Predictions of a model fitted to DFT for real and hypothetical materials (not simulated directly).

We ran ML-r2SCAN on triclinic Ba₂Sc₂Cu₂AgAu (space group P1̄, triclinic) and found that its estimated band gap is 0.0 eV. When orthorhombic Ga₂CaGeS₆ (space group Fdd2, orthorhombic) is calculated with ML-r2SCAN+rVV10, the estimated band gap is 2.9 eV. We ran ML-r2SCAN on orthorhombic Ca₂LuSi₄ (space group Immm, orthorhombic) and found that its estimated band gap is 0.0 eV. When monoclinic In₃RuS₈ (space group P2₁/c, monoclinic) is calculated with ML-optB86b-vdW, the estimated band gap is 0.0 eV.